# Predictions of a model fitted to DFT

## scandium tantalate [P2/c, #13], vanadium at an interstitial site
an ML model of the study of a defect (r²SCAN, against HSE06's band edges) results
remark: further charges may be stable
energy of formation of the defect with the Fermi energy at the gap centre, in the growth limit that favours it: 0.24 eV